Surrogate-model predictions for known or invented materials (not simulated directly).

ML-r2SCAN gives Ag₃Cs₂Rb₃Se₈Ti₂ [P3m1] a K0 of 20.6 GPa.

ML-r2SCAN gives Ni₃Te [R3̄m] a K0 of 96 GPa.

ML-r2SCAN predicts that Bi₃CrLi₂Ti₆ [Ima2] has a K0 of 75 GPa.

ML-r2SCAN+rVV10 predicts that BiCu₃O₂S₂Sn [Cm] has a K0 of 59 GPa.